# Approximate values from a learned model for known or invented materials (not first-principles results)

With ML-HSE06+SOC, we obtain for the Zn$_{0.5}$Cd$_{0.5}$Se–In$_{0.75}$Ga$_{0.25}$As$_{0.5}$P$_{0.5}$ heterointerface on a (110) InP substrate (remark: this method failed a lab check) an electron barrier from the first layer into the second of -0.11 eV.
With ML-HSE06+SOC, we obtain for the GaSb–Al$_{0.875}$Ga$_{0.125}$Sb heterointerface on a (001) Al$_{0.5625}$Ga$_{0.4375}$Sb substrate (remark: this method failed a lab check) an electron barrier from the first layer into the second of 0.50 eV.
With ML-HSE06+SOC, we obtain for the Zn$_{0.25}$Cd$_{0.75}$S–GaAs$_{0.375}$P$_{0.25}$Sb$_{0.375}$ heterointerface on a (001) In$_{0.375}$Ga$_{0.625}$P substrate (remark: this method failed a lab check) an electron barrier from the first layer into the second of 0.65 eV.
Calculations on the InAs$_{0.125}$P$_{0.4375}$Sb$_{0.4375}$–AlP$_{0.125}$Sb$_{0.875}$ heterointerface on a (110) AlSb substrate with ML-HSE06+SOC (remark: this method failed a lab check) yield an electron barrier from the first layer into the second of 0.95 eV.
Calculations on the In$_{0.125}$Al$_{0.125}$Ga$_{0.75}$P–In$_{0.75}$Al$_{0.25}$As$_{0.4375}$P$_{0.5625}$ heterointerface on a (001) In$_{0.375}$Ga$_{0.625}$P substrate with ML-HSE06+SOC (remark: this method failed a lab check) yield an electron barrier from the first layer into the second of -0.15 eV.
Calculations on the In$_{0.5}$Ga$_{0.5}$P–In$_{0.625}$Ga$_{0.375}$As heterointerface on a (001) InAs substrate with ML-HSE06+SOC (remark: this method failed a lab check) yield an electron barrier from the first layer into the second of -0.48 eV.
Calculations on the GaAs–In$_{0.8125}$Ga$_{0.1875}$As$_{0.1875}$P$_{0.8125}$ heterointerface on a (110) GaAs substrate with ML-HSE06+SOC (remark: this method failed a lab check) yield an electron barrier from the first layer into the second of -0.10 eV.
With ML-HSE06+SOC, we obtain for Ge/CdS on GaAs(110) (remark: this method failed a lab check) an electron barrier from the first layer into the second of -0.45 eV.
Calculations on AlAs0.5625Sb0.4375/In0.25Al0.75P0.5Sb0.5 on InP(001) with ML-HSE06+SOC (remark: this method failed a lab check) yield an electron barrier from the first layer into the second of -0.04 eV.
With ML-HSE06+SOC, we obtain for the In$_{0.5}$Ga$_{0.5}$As$_{0.9375}$P$_{0.0625}$–AlAs$_{0.0625}$Sb$_{0.9375}$ heterointerface on a (001) InP substrate (remark: this method failed a lab check) an electron barrier from the first layer into the second of 0.83 eV.
With ML-HSE06+SOC, we obtain for the GaAs$_{0.875}$Sb$_{0.125}$–In$_{0.8125}$Ga$_{0.1875}$P heterointerface on a (110) InAs substrate (remark: this method failed a lab check) an electron barrier from the first layer into the second of 0.29 eV.
Calculations on the Ge–Si$_{0.9375}$Ge$_{0.0625}$ heterointerface on a (110) Si substrate with ML-HSE06+SOC (remark: this method failed a lab check) yield an electron barrier from the first layer into the second of -0.12 eV.
Calculations on the In$_{0.75}$Ga$_{0.25}$As–In$_{0.25}$Al$_{0.75}$As$_{0.75}$P$_{0.25}$ heterointerface on a (001) GaAs substrate with ML-HSE06+SOC (remark: this method failed a lab check) yield an electron barrier from the first layer into the second of 0.72 eV.
With ML-HSE06+SOC, we obtain for the MgSe$_{0.1875}$Te$_{0.8125}$–Hg$_{0.3125}$Cd$_{0.4375}$Mg$_{0.25}$Te heterointerface on a (001) CdTe substrate (remark: this method failed a lab check) an electron barrier from the first layer into the second of -1.04 eV.
Calculations on the In$_{0.75}$Al$_{0.25}$As–In$_{0.25}$Ga$_{0.75}$As$_{0.3125}$Sb$_{0.6875}$ heterointerface on a (001) InP substrate with ML-HSE06+SOC (remark: this method failed a lab check) yield an electron barrier from the first layer into the second of 0.30 eV.
Calculations on the In$_{0.8125}$Ga$_{0.1875}$P–In$_{0.875}$Ga$_{0.125}$P heterointerface on a (001) InP substrate with ML-HSE06+SOC (remark: this method failed a lab check) yield an electron barrier from the first layer into the second of -0.02 eV.
With ML-HSE06+SOC, we obtain for the GaSb–Al$_{0.9375}$Ga$_{0.0625}$As$_{0.25}$Sb$_{0.75}$ heterointerface on a (001) In$_{0.5}$Al$_{0.5}$As$_{0.625}$Sb$_{0.375}$ substrate (remark: this method failed a lab check) an electron barrier from the first layer into the second of 0.22 eV.
Calculations on Al0.9375Ga0.0625As0.0625P0.9375/AlAs on Al0.375Ga0.625As(001) with ML-HSE06+SOC (remark: this method failed a lab check) yield an electron barrier from the first layer into the second of 0.40 eV.
With ML-HSE06+SOC, we obtain for In0.875Ga0.125As/AlAs on GaSb(110) (remark: this method failed a lab check) an electron barrier from the first layer into the second of 0.82 eV.
Calculations on the Ge–Ge$_{0.96875}$Sn$_{0.03125}$ heterointerface on a (001) ZnSe substrate with ML-HSE06+SOC (remark: this method failed a lab check) yield an electron barrier from the first layer into the second of -0.04 eV.
Calculations on the In$_{0.3125}$Al$_{0.5}$Ga$_{0.1875}$N–In$_{0.1875}$Al$_{0.8125}$N heterointerface on a (0001) In$_{0.125}$Ga$_{0.875}$N substrate with ML-HSE06+SOC (remark: this method failed a lab check) yield an electron barrier from the first layer into the second of 0.67 eV.
With ML-HSE06+SOC, we obtain for the GaP$_{0.75}$Sb$_{0.25}$–Ge heterointerface on a (001) GaAs substrate (remark: this method failed a lab check) an electron barrier from the first layer into the second of -0.21 eV.
With ML-HSE06+SOC, we obtain for the Al$_{0.8125}$Ga$_{0.1875}$P–In$_{0.3125}$Ga$_{0.6875}$As heterointerface on a (001) InP substrate (remark: this method failed a lab check) an electron barrier from the first layer into the second of -0.27 eV.
With ML-HSE06+SOC, we obtain for the In$_{0.8125}$Al$_{0.1875}$As–In$_{0.375}$Al$_{0.5}$Ga$_{0.125}$As heterointerface on a (001) In$_{0.8125}$Al$_{0.1875}$P substrate (remark: this method failed a lab check) an electron barrier from the first layer into the second of 0.45 eV.